{"formula": "tetragonal Al3In(116) surface", "sg": "I4/mmm", "xc": "ML-r2SCAN", "surface energy [J/m2]": 0.69}
{"formula": "amorphous N60Zr34Sr6", "xc": "ML-r2SCAN", "remark": "a learned potential made the glass; the modulus is about 15% above a fully relaxed glass's", "Young's modulus [GPa]": 129}
{"formula": "monoclinic Ba16Ag4PdAu", "sg": "P2", "xc": "ML-r2SCAN", "bulk modulus [GPa]": 12.5}
{"formula": "amorphous Ta65Ti23W9Bi3 oxide", "xc": "ML-r²SCAN+rVV10", "remark": "a learned potential made the glass", "formation energy [eV/atom]": -2.97}
{"formula": "orthorhombic MnNi23Sn8", "sg": "Amm2", "xc": "ML-r2SCAN", "bulk modulus [GPa]": 177}
{"formula": "junction between Hg0.125Mg0.875S0.75Te0.25 and Cd0.625Zn0.375Se, (001) orientation, at the in-plane lattice constant of InP", "xc": "ML-HSE06+SOC", "remark": "this method failed a lab check", "hole barrier from the first layer into the second [eV]": -0.22}
{"formula": "Co4AgAl5", "sg": "P4/mmm", "case": "(001) surface", "xc": "ML-r2SCAN", "surface energy [J/m2]": 1.20}
{"formula": "tetragonal La2Ni2Sn", "sg": "P4/mbm", "xc": "ML-r2SCAN", "plasma frequency [eV]": 3.44}
{"formula": "monoclinic TlAlSi3O8", "sg": "C2/c", "xc": "ML-r2SCAN", "hole mass [m_e]": 5.7}
{"formula": "trigonal Sr3P6O6N8", "sg": "P-3", "xc": "ML-r2SCAN", "remark": "without LO-TO splitting", "highest zone-center phonon frequency [cm-1]": 1236}
{"formula": "trigonal VCl2", "sg": "P-3m1", "xc": "ML-r²SCAN+U+rVV10 and HSE06", "electronic permittivity": 3.33}
{"formula": "Dy3Ni3Cu", "sg": "Cmcm", "xc": "ML-r2SCAN", "bulk modulus [GPa]": 96}
{"formula": "CaAlSbO", "sg": "P63mc", "xc": "ML-HSE06", "electronic permittivity": 6.78}
{"formula": "film of amorphous silicon diselenide on SiGe", "xc": "ML-r²SCAN with hybrid band edges", "remark": "a learned potential made the glass; this method failed a lab check", "electron barrier [eV]": 1.72}
{"formula": "amorphous S17Sb37Te46", "xc": "ML-r²SCAN+rVV10", "remark": "a learned potential made the glass", "Young's modulus [GPa]": 20.4}
{"formula": "cubic Pt", "sg": "Fm-3m", "case": "silver dissolved at low concentration", "xc": "ML-r2SCAN", "heat of solution from its element [eV]": 0.06}